Machine-learning estimates for real and hypothetical materials:

Calculations on Ta₂Mn₅AlB₂ (P4/mbm) with ML-r²SCAN yield a plasma frequency of 2.80 eV. With ML-r²SCAN, we obtain for Ti₄NiIr (P4/mmm) a plasma frequency of 3.81 eV. With ML-r2SCAN, from the Fermi surface, we obtain for ZrCuAg (P6̄m2) a mean plasma frequency of 5.05 eV. Calculations on CaBiIrO₆ (P3̄1c) with ML-r²SCAN yield a plasma frequency of 1.03 eV. Calculations on Ba₁₂InSb₃ (P4/mmm) with ML-r²SCAN yield a plasma frequency of 1.57 eV. With ML-r²SCAN, we obtain for Ca₄MgPdSi₂ (I4/mcm) a plasma frequency of 2.15 eV. With ML-r²SCAN, we obtain for La5MgAl10Cu15 (Pm) a plasma energy in r2SCAN of 3.22 eV. Calculations on CaLa₂Zn (P4mm) with ML-r²SCAN yield a plasma frequency of 2.80 eV. Calculations on LaYAlSi (Amm2) with ML-r²SCAN yield a plasma frequency of 2.63 eV. With ML-r²SCAN, we obtain for Li2Hf12GaP2C6 (P-6m2) a plasma frequency of 2.70 eV. Calculations on Al₄Fe₂Sm₅ (P2/m) with ML-r²SCAN yield a plasma frequency of 2.22 eV. With ML-r²SCAN, we obtain for Ca₂PtGe (P2₁/m) a plasma frequency of 2.45 eV. Calculations on AgZn₃Al (Cm) with ML-r²SCAN yield a plasma frequency of 7.53 eV. Calculations on SnNb₃ (Fm3̄m) with ML-r2SCAN, from the Fermi surface yield a mean plasma frequency of 5.00 eV. Calculations on CuAlAu₆ (Pmm2) with ML-r²SCAN yield a plasma frequency of 7.14 eV. Calculations on Ca7Nb14Se40 (I-42m) with ML-r2SCAN+rVV10 yield a plasma frequency of 0.96 eV.